At the ML-r2SCAN+rVV10 with HSE06 band edges level, HoAs(100) on tetragonal GeO₂(100) (remark: this method failed a lab check; 4f levels left out) shows a φBn of -0.08 eV. According to ML-r2SCAN+rVV10 with HSE06 band edges, ZrTe(101̄1) on SrTe(100) (remark: this method failed a lab check) has a φBn of 0.29 eV. At the ML-r2SCAN+rVV10 with HSE06 band edges level, TiGa₃(001) on SrZnO₂(001) (remark: this method failed a lab check) shows a φBn of 0.53 eV. According to ML-r2SCAN+rVV10 with HSE06 band edges, YMg(110) on BaSnO₃(100), coincidence cell 2 (remark: this method failed a lab check) has a φBn of -0.94 eV. At the ML-r2SCAN+rVV10 with HSE06 band edges level, NiSi(111) on Bi₂MoO₆(100) (remark: this method failed a lab check) shows a φBn of 0.25 eV. According to ML-r2SCAN+rVV10 with HSE06 band edges, Fm-3m Al(111) on I4/mmm Ba2PbO4(112) (remark: this method failed a lab check) has a φBn of -0.29 eV. At the ML-r2SCAN+rVV10 with HSE06 band edges level, TiN(100) on Bi₂Se₃O₁₀(110) (remark: this method failed a lab check) shows a φBn of 0.80 eV. According to ML-r2SCAN+rVV10 with HSE06 band edges, TiSb₂(112) on Sr₃Ti₂O₇(001) (remark: this method failed a lab check) has a φBn of 0.21 eV. At the ML-r2SCAN+rVV10 with HSE06 band edges level, Na(110) on Th₃P₄(100) (remark: this method failed a lab check) shows a φBn of -0.31 eV. According to ML-r2SCAN+rVV10 with HSE06 band edges, Pm-3n Mo3Ge(100) on P2/c ScTaO4(010) (remark: this method failed a lab check) has a φBn of 1.27 eV. According to ML-r2SCAN+rVV10 with HSE06 band edges, TiN(100) on Mg₂Si(111) (remark: this method failed a lab check) has a φBn of 0.02 eV. At the ML-r2SCAN+rVV10 with HSE06 band edges level, Ag₃Sn(001) on WS₂(0001) (remark: this method failed a lab check) shows a φBn of 0.46 eV. According to ML-r2SCAN+rVV10 with HSE06 band edges, VRh₃(110) on LaYO₃(100) (remark: this method failed a lab check) has a φBn of 2.76 eV. According to ML-r2SCAN+rVV10 with HSE06 band edges, Ti₂InN(0001) on HfSiO₄(101), coincidence cell 2 (remark: this method failed a lab check) has a φBn of 2.58 eV. At the ML-r2SCAN+rVV10 with HSE06 band edges level, TaAs(001) on CaO(100) (remark: this method failed a lab check) shows a φBn of 1.01 eV. According to ML-r2SCAN+rVV10 with HSE06 band edges, CaAg(001) on Pb₂ZrTiO₆(110) [perovskite (100)] (remark: this method failed a lab check) has a φBn of 0.22 eV. According to ML-r2SCAN+rVV10 with HSE06 band edges, TiN(100) on GeSb₂Te₄(0001) (remark: this method failed a lab check) has a φBn of -0.33 eV. According to ML-r2SCAN+rVV10 with HSE06 band edges, YB₁₂(100) on AlSb(100), coincidence cell 2 (remark: this method failed a lab check) has a φBn of 1.12 eV. At the ML-r2SCAN+rVV10 with HSE06 band edges level, Fe₃Al₂Si₄(001) on Ba₄Sb₂O(001) (remark: this method failed a lab check) shows a φBn of 0.19 eV. According to ML-r2SCAN+rVV10 with HSE06 band edges, Pm-3m TiRe(100) on I-42d AgGaTe2(110) (remark: this method failed a lab check) has a φBn of 0.41 eV. At the ML-r2SCAN+rVV10 with HSE06 band edges level, TaSi₂(101̄0) on Ag₂SiO₃(010) (remark: this method failed a lab check) shows a φBn of 0.38 eV. At the ML-r2SCAN+rVV10 with HSE06 band edges level, Ta₂B(001) on CuBSe₂(110) (remark: this method failed a lab check) shows a φBn of 1.31 eV. According to ML-r2SCAN+rVV10 with HSE06 band edges, Ag(110) on RuGe(100) (remark: this method failed a lab check) has a φBn of 0.34 eV. At the ML-r2SCAN+rVV10 with HSE06 band edges level, LaNi₂(110) on Cu₂ZnSiTe₄(110), coincidence cell 3 (remark: this method failed a lab check) shows a φBn of 0.38 eV.